AlGaN2(10-10) contacted by V2B3 by ML-r2SCAN with HSE06 band edges (remark: this method failed a lab check) → Schottky barrier height for electrons 1.80 eV
Ca30CdCoO32 in P4/mmm by ML-r2SCAN+U → B_0 119 GPa